Within ML-r²SCAN with HSE06 band edges, AlGaN2 (10-10) contacted by HfPd3 (remark: this method failed a lab check) is found to have an electron barrier of 1.8 eV. GaN (0001) contacted by ErGa3 was studied in ML-r²SCAN with HSE06 band edges (remark: this method failed a lab check; 4f levels left out), where its electron barrier equals 0.8 eV. N-terminated diamond (110) contacted by Ta2B was studied in ML-r²SCAN with HSE06 band edges (remark: this method failed a lab check), where its electron barrier equals 2.6 eV. ZnO (000-1) contacted by CuAl2 was studied in ML-r²SCAN with HSE06 band edges (remark: this method failed a lab check), where its electron barrier equals -0.2 eV. Within ML-r²SCAN with HSE06 band edges, InGaAs2 (110) contacted by IrTe2 (remark: this method failed a lab check) is found to have an electron barrier of 0.1 eV. SiGe (110) contacted by CoAl was studied in ML-r²SCAN with HSE06 band edges (remark: this method failed a lab check), where its electron barrier equals 0.6 eV. Within ML-r²SCAN with HSE06 band edges, ScGa3 on In2AsP(001) (remark: this method failed a lab check) is found to have an electron barrier of -0.3 eV. ZnO (10-10) contacted by VPt2 was studied in ML-r²SCAN with HSE06 band edges (remark: this method failed a lab check), where its electron barrier equals -0.1 eV. InGaAs2 (110) contacted by VRh was studied in ML-r²SCAN with HSE06 band edges (remark: this method failed a lab check), where its electron barrier equals -0.1 eV. Within ML-r²SCAN with HSE06 band edges, N-terminated diamond (100) contacted by TaC (remark: this method failed a lab check) is found to have an electron barrier of 3.2 eV. Zr2Si on InAlP2(110) was studied in ML-r²SCAN with HSE06 band edges (remark: this method failed a lab check), where its electron barrier equals 0.9 eV. Within ML-r²SCAN with HSE06 band edges, 3C-SiC (100) contacted by Ti3Au (remark: this method failed a lab check) is found to have an electron barrier of 0.2 eV. ZrRuSi on Si(001) was studied in ML-r²SCAN with HSE06 band edges (remark: this method failed a lab check), where its electron barrier equals 0.3 eV. Within ML-r²SCAN with HSE06 band edges, O-terminated diamond (111) contacted by Pd2B (remark: this method failed a lab check) is found to have an electron barrier of 3.4 eV. Si (100) contacted by ScRh, with As segregation was studied in ML-r²SCAN with HSE06 band edges (remark: this method failed a lab check), where its electron barrier equals 0.2 eV. Within ML-r²SCAN with HSE06 band edges, Mg3La on β-Ga2O3(100) (remark: this method failed a lab check) is found to have an electron barrier of 0.0 eV. AlGaSb2 (001) contacted by La3Sn7 was studied in ML-r²SCAN with HSE06 band edges (remark: this method failed a lab check), where its electron barrier equals 0.2 eV. Within ML-r²SCAN with HSE06 band edges, Cr3Si on α-Ga2O3(0001) (remark: this method failed a lab check) is found to have an electron barrier of 0.6 eV. Within ML-r²SCAN with HSE06 band edges, AlGaN2 (000-1) contacted by Nb3Au2 (remark: this method failed a lab check) is found to have an electron barrier of 2.0 eV. Within ML-r²SCAN with HSE06 band edges, Si (110) contacted by TiSb, with N segregation (remark: this method failed a lab check) is found to have an electron barrier of 0.3 eV. Zr5Ge3 on AlGaN2(0001) was studied in ML-r²SCAN with HSE06 band edges (remark: this method failed a lab check), where its electron barrier equals 0.9 eV. Within ML-r²SCAN with HSE06 band edges, SiGe (110) contacted by Ta2Si (remark: this method failed a lab check) is found to have an electron barrier of 0.6 eV. VPt2 on AlGaAs2(001) was studied in ML-r²SCAN with HSE06 band edges (remark: this method failed a lab check), where its electron barrier equals 1.0 eV. H-terminated diamond (111) contacted by Er2Pt was studied in ML-r²SCAN with HSE06 band edges (remark: this method failed a lab check; 4f levels left out), where its electron barrier equals 3.9 eV.